Surrogate-model predictions

crystal & functional & remark & work of separation [J/m²] \\
\hline
P4/mbm Hf3Si2(100) on R-3m NaN3(01-12) & estimated r2SCAN+rVV10 & this method failed a lab check: work of separation & 1.37 \\
Al(111) on ZnGa$_2$O$_4$(001) & estimated r2SCAN+rVV10 & this method failed a lab check: a work of adhesion's change between two substrates & 1.25 \\
GaN(110) [F-43m] with a Bi(0001) [R-3m] overlayer & estimated r2SCAN+rVV10 & this method failed a lab check: work of separation & 0.52 \\
Na(111) [Im-3m] with a V$_6$C$_5$(0001) [P3$_1$12] overlayer & estimated r2SCAN+rVV10 & - & 1.48 \\
NbRu(110) [P4/mmm] with a CoGe$_2$(110) [Cmce] overlayer & estimated r2SCAN+rVV10 & - & 4.07 \\
PtCoO$_2$(01-12) [R-3m] with a W$_2$C(101) [Pbcn] overlayer & estimated r2SCAN+rVV10 & - & 3.3 \\
Pm-3m HfIr3(110) on P21/c NdS2(100) & estimated r2SCAN+rVV10 & this method failed a lab check: work of separation & 2.51 \\
NiS(02-21) [R3m] with an YPd$_3$(100) [Pm-3m] overlayer & estimated r2SCAN+rVV10 & - & 2.49 \\
Pt$_2$Si(112) [I4/mmm] with a TaNi$_2$(001) [I4/mmm] overlayer & estimated r2SCAN+rVV10 & - & 3.89 \\
Pm-3m LaPd3(111) on Fm-3m PtSn2(111) & estimated r2SCAN+rVV10 & - & 1.94 \\
Mg$_2$GeO$_4$(110) [Fd-3m] with an Ac(110) [Fm-3m] overlayer & estimated r2SCAN+rVV10 & this method failed a lab check: work of separation & 2.79 \\
SrCO$_3$(100) [Pnma] with an Os(10-11) [P6$_3$/mmc] overlayer & estimated r2SCAN+rVV10 & this method failed a lab check: work of separation & 1.09 \\
GeSb$_2$Te$_4$(0001) [R-3m] with a CoGa$_3$(111) [P4$_2$/mnm] overlayer & estimated r2SCAN+rVV10 & this method failed a lab check: work of separation & 0.74 \\
Ti(0001) on LaOBr(001) (matlockite structure) & estimated r2SCAN+rVV10 & this method failed a lab check: a work of adhesion's change between two substrates & 0.76 \\
BiAlO$_3$(11-20) [R3c] with a ThN(100) [Fm-3m] overlayer & estimated r2SCAN+rVV10 & this method failed a lab check: work of separation & 3.02 \\
Sb(0001) [R-3m] with a LaNi$_2$(111) [Fd-3m] overlayer & estimated r2SCAN+rVV10 & - & 1.6 \\